Formula; Space group; Functional; Maximum ωLO(Γ) [cm^-1]
WAsOF₉; P2₁/c; ML-r2SCAN+rVV10; 1036
Ca₃CoSnO₆; C2/c; ML-r2SCAN+U; 649
SbTeO₃(NO₃); Cmce; ML-r2SCAN+rVV10; 1545
MgI₂; R-3m; ML-r2SCAN+U+rVV10; 272
FeSbS; P2₁; ML-DFT-r2SCAN; 421
Ba2Sr2Zn2TeSeO12; C2/c; ML-DFT-r2SCAN; 759
Ni₂ErSbO₆; R3; ML-r2SCAN+U; 696
Be2TeSe; R3m; ML-r2SCAN+rVV10; 565
Li₂ScAlTe₄; I-4; ML-r2SCAN+rVV10; 361
Ba₄Al₆O₁₂Te; I-43m; ML-DFT-r2SCAN; 967
RbNaNbOF₅; Cm; ML-DFT-r2SCAN; 975
BrOF₃; Aem2; ML-r2SCAN+rVV10; 958
BaCa₅Se₆; C2/m; ML-r2SCAN+rVV10; 259
GeSeTe; Ima2; ML-r2SCAN+rVV10; 290
Sr₂BaS₃; P-3m1; ML-r2SCAN+rVV10; 286
Na₂SnF₆; P4₂/mnm; ML-DFT-r2SCAN; 607
La₉Cu₂Ag₃Ge₃S₂₂; P1; ML-DFT-r2SCAN; 423
SeI₂; P2₁/c; ML-r2SCAN+rVV10; 214
KMnAs; P4/nmm; ML-r2SCAN+rVV10; 240
SrB4SbS8; Cc; ML-DFT-r2SCAN; 897
TlNiInI₆; C2/c; ML-r2SCAN+U+rVV10; 179
HGaSb2O7; C2; ML-DFT-r2SCAN; 2698
Rb₂NaNpSe₄; P2/m; ML-r2SCAN+rVV10; 224
ordered Cs₄Nd₃CdSb₃.₅P₁.₅; Pc; ML-r2SCAN+rVV10; 275